These calculated values have been blurred a little, so none is exact

According to approximate HSE06, In in place of one Ga atom next to a Mg_Ga substitution in β-Ga2O3 has a binding energy for In_Ga(0) + Mg_Ga(+1) → In_Ga–Mg_Ga(+1) of 0.07 eV.